Estimates for ideal, clean interfaces

ML-estimated r2SCAN+rVV10 predicts that the Hf3AlN(001) [Cmcm]/HfB2(10-11) [P6/mmm] interface has a work of separation (WoS) of 3.21 J m⁻².
ML-estimated r2SCAN+rVV10 gives the W2C(101) [Pbcn]/YZn(100) [Pm-3m] interface a work of separation (WoS) of 3.96 J m⁻².